Estimates for ideal, clean interfaces

ML-r2SCAN+rVV10 predicts that the orthorhombic Ru₂Si(100)/fcc Pb(110) interface has a W_sep of 2.67 J/m^2. ML-r2SCAN+rVV10 gives the fcc Cu(111)/tetragonal Ba₄As₂O(101) interface (remark: this method failed a lab check: work of separation) a W_sep of 1.22 J/m^2. ML-r2SCAN+rVV10 gives the Os(0001)–LaGaO₃(100) interface (remark: this method failed a lab check: a work of adhesion's change between two substrates) a W_sep of 1.6 J/m^2. ML-r2SCAN+rVV10 gives the hexagonal PtSb(101̄0)/hexagonal CuS(0001) interface a W_sep of 0.93 J/m^2. ML-r2SCAN+rVV10 gives the cubic TiRu(100)/cubic YPd₃(100) interface a W_sep of 4.57 J/m^2. ML-r2SCAN+rVV10 gives C2/m TaSb2(20-1) on R-3m PdCoO2(01-15) a W_sep of 2.37 J/m^2. ML-r2SCAN+rVV10 gives the cubic YH₂(110)/rutile IrO₂(100) interface a W_sep of 3.42 J/m^2. ML-r2SCAN+rVV10 gives the orthorhombic IrGe(011)/tetragonal MoO₂(100) interface a W_sep of 0.93 J/m^2. ML-r2SCAN+rVV10 gives the bcc W(110)/β-TeO₃(112̄0) interface (remark: this method failed a lab check: work of separation) a W_sep of 6.03 J/m^2. ML-r2SCAN+rVV10 predicts that the cubic LiZn(100)/cubic RuAl(100) interface has a W_sep of 4.31 J/m^2. ML-r2SCAN+rVV10 gives Fd-3m Ca2Ta2O7(100) on P42/nmc ZrO2(001) a W_sep of 1.57 J/m^2. ML-r2SCAN+rVV10 gives Pbam PbZrO3(001) on Fd-3m Si(100) a W_sep of 1.26 J/m^2. ML-r2SCAN+rVV10 gives the fcc Ag(111)/hexagonal WC(101̄1) interface a W_sep of 2.7 J/m^2. ML-r2SCAN+rVV10 gives C2/m As2Te3(100) on R-3m Ba3V2O8(0001) a W_sep of 0.25 J/m^2. ML-r2SCAN+rVV10 predicts that the orthorhombic Ir₂Si(010)/cubic LaCd(110) interface has a W_sep of 3.59 J/m^2. ML-r2SCAN+rVV10 predicts that the A15 Nb₃Au(100)/α-Ti₃AlC₂(0001) interface has a W_sep of 4.35 J/m^2. ML-r2SCAN+rVV10 gives the Ti(0001)–TiSi(210) interface (remark: this method has passed no lab check, and failed one on pairs that react) a W_sep of 3.84 J/m^2. ML-r2SCAN+rVV10 predicts that CoAl(110) on Ti-ended TiB2(0001) (aluminium diboride structure) (remark: this method has passed no lab check, and failed one on pairs that react) has a W_sep of 4.88 J/m^2. ML-r2SCAN+rVV10 predicts that Cmcm YGe(010) on R-3m NaHoS2(0001) (remark: this method failed a lab check: work of separation) has a W_sep of 0.9 J/m^2. ML-r2SCAN+rVV10 predicts that Fm-3m Pt(111) on R-3c InBO3(10-11) (remark: this method failed a lab check: work of separation) has a W_sep of 1.19 J/m^2. ML-r2SCAN+rVV10 gives the B2 HoRh(100)/rhombohedral LiPb(011̄2) interface a W_sep of 2.3 J/m^2. ML-r2SCAN+rVV10 predicts that Pm-3m ScAl3(110) on Fm-3m NbN(100) has a W_sep of 1.92 J/m^2. ML-r2SCAN+rVV10 gives P42/mnm CoGa3(111) on F-43m GaSb(111)A (remark: this method failed a lab check: work of separation) a W_sep of 1.47 J/m^2. ML-r2SCAN+rVV10 gives Pm-3m LaPb3(100) on I4/mcm Mo2B(001) a W_sep of 2.48 J/m^2.